Surrogate-model predictions

When the silicon-vacancy pair (Si_W–V_S) in 2H-WS2 in P6_3/mmc is calculated with ML-estimated HSE06, the association energy (neutral pair from neutral constituents, positive if bound) is 0.38 eV. We ran surrogate HSE06 on the palladium-manganese pair (Pd_Si–Mn_i) in Si and found that its association energy (Pd_Si′ + Mn_i^× → (Pd_Si-Mn_i)′, positive if bound) is 1.43 eV. When the niobium-lithium pair (Nb_Ge–Li_i) in Ge is calculated with ML-estimated HSE06, the association energy (Nb_Ge^• + Li_i^• → (Nb_Ge-Li_i)^••, positive if bound) is -0.08 eV. When the indium-oxygen pair (In_C–O_i) in 4H-SiC in P6_3mc is calculated with ML-estimated HSE06, the association energy (In_C^• + O_i^× → (In_C-O_i)^•, positive if bound) is 1.31 eV. When the zinc-iron pair (Zn_Ga–Fe_i) in gallium arsenide (GaAs) is calculated with surrogate HSE06, the association energy (Zn_Ga′ + Fe_i^× → (Zn_Ga-Fe_i)′, positive if bound) is 0.12 eV. We ran ML-HSE06 on the iodine-tellurium pair (I_Te–Te_Cd) in cadmium telluride (CdTe) and found that its association energy (I_Te^• + Te_Cd^× → (I_Te-Te_Cd)^•, positive if bound) is 0.32 eV. We ran ML-HSE06 on the beryllium-copper pair (Be_Hf–Cu_i) in baddeleyite-type HfO2 and found that its association energy (Be_Hf′ + Cu_i^•• → (Be_Hf-Cu_i)^•, positive if bound) is 2.49 eV. When the phosphorus-rhenium pair (P_As–Re_Al) in aluminum arsenide (AlAs) is calculated with estimated HSE06, the association energy (P_As^× + Re_Al^× → (P_As-Re_Al)^×, positive if bound) is 0.29 eV. We ran ML-estimated HSE06 on the molybdenum-zirconium pair (Mo_Al–Zr_Al) in theta-Al2O3 in C2/m and found that its association energy (Mo_Al′ + Zr_Al′ → (Mo_Al-Zr_Al)′′, positive if bound) is 0.87 eV. We ran ML-estimated HSE06 on the lithium-sulfur pair (Li_In–S_O) in bixbyite In2O3 and found that its association energy (neutral pair from neutral constituents, positive if bound) is 3.63 eV. We ran estimated HSE06 on the arsenic-niobium pair (As_Y–Nb_Y) in cubic Y2O3 and found that its association energy (neutral pair from neutral constituents, positive if bound) is 0.98 eV. We ran ML-estimated HSE06 on the iron-iodine pair (Fe_Ga–I_N) in gallium nitride (GaN) and found that its association energy (Fe_Ga^× + I_N^•• → (Fe_Ga-I_N)^••, positive if bound) is 0.3 eV.